compound; functional; ΦBn [eV]
LiGaO2(010) with a Ti(0001) overlayer; ML-r2SCAN+rVV10 with HSE06 band edges; 0.7
Pt(001) on MgO(001) (rock salt structure); ML-r2SCAN+rVV10 with HSE06 band edges; 4.2
CaMoO4(112) with a Pb(111) overlayer; ML-r2SCAN+rVV10 with HSE06 band edges; 0.6
TiN(001) on In2O3(11−20) (corundum structure); ML-r2SCAN+rVV10 with HSE06 band edges; -0.7
layered boron nitride-type BN(0001) with a Pt(111) overlayer; ML-r2SCAN+rVV10 with HSE06 band edges; 4.1
ZnGa2O4(001) with a Sr(111) overlayer; ML-r2SCAN+rVV10 with HSE06 band edges; 0.0
ThO2(110) with a Mg(0001) overlayer; ML-r2SCAN+rVV10 with HSE06 band edges; 2.0
YTaO4(010) with a Tl(0001) overlayer; ML-r2SCAN+rVV10 with HSE06 band edges; 0.9
ZnAl2O4(001) with a Mo(110) overlayer; ML-r2SCAN+rVV10 with HSE06 band edges; 2.2
CaWO4(001) with a Ru(0001) overlayer; ML-r2SCAN+rVV10 with HSE06 band edges; 1.5
Y(0001) on Sc2O3(110) (bixbyite structure); ML-r2SCAN+rVV10 with HSE06 band edges; 1.1
Zr-terminated CaZrO3(010) with a K(110) overlayer; ML-r2SCAN+rVV10 with HSE06 band edges; 0.7
Cu(001) on ThO2(110) (fluorite structure); ML-r2SCAN+rVV10 with HSE06 band edges; 3.0
Sr-terminated SrSnO3(010) with a TiN(001) overlayer; ML-r2SCAN+rVV10 with HSE06 band edges; -0.4
NaF(001) with a Cd(0001) overlayer; ML-r2SCAN+rVV10 with HSE06 band edges; 3.7
Sc2Si2O7(111) with an Ir(111) overlayer; ML-r2SCAN+rVV10 with HSE06 band edges; 2.7
Li3PO4(010) with a Pt(001) overlayer; ML-r2SCAN+rVV10 with HSE06 band edges; 4.9
LaScO3(010) with a Cu3Au(111) overlayer; ML-r2SCAN+rVV10 with HSE06 band edges; 3.4
Zr-terminated CaZrO3(010) with a Sn(100) overlayer; ML-r2SCAN+rVV10 with HSE06 band edges; 2.0
BaF2(111) with a La(001) overlayer; ML-r2SCAN+rVV10 with HSE06 band edges; 1.5
Li2CO3(001) with a Pt(111) overlayer; ML-r2SCAN+rVV10 with HSE06 band edges; 5.0
AlN(10−10) with a Bi(0001) overlayer; ML-r2SCAN+rVV10 with HSE06 band edges; 3.2
rutile-type SiO2(100) with a Ti(0001) overlayer; ML-r2SCAN+rVV10 with HSE06 band edges; 2.9
CaSnO3(001) with a Mo(110) overlayer; ML-r2SCAN+rVV10 with HSE06 band edges; 0.2
Ca-terminated CaSnO3(010) with a Ba(110) overlayer; ML-r2SCAN+rVV10 with HSE06 band edges; -0.1
ZnWO4(010) with a TiAl(101) overlayer; ML-r2SCAN+rVV10 with HSE06 band edges; 0.4
Cr(110) on BaO(110) (rock salt structure); ML-r2SCAN+rVV10 with HSE06 band edges; -0.1
Sb2O3(100) with an Al(001) overlayer; ML-r2SCAN+rVV10 with HSE06 band edges; 1.1
W(110) on Hf-ended SrHfO3(010) (orthorhombic perovskite structure); ML-r2SCAN+rVV10 with HSE06 band edges; 2.1
ZrO2-terminated BaZrO3(001) with a Mo(110) overlayer; ML-r2SCAN+rVV10 with HSE06 band edges; 1.1
CeO2(110) with a Cu3Au(111) overlayer; ML-r2SCAN+rVV10 with HSE06 band edges; 1.0
Al(001) on Sc2O3(110) (bixbyite structure); ML-r2SCAN+rVV10 with HSE06 band edges; 1.5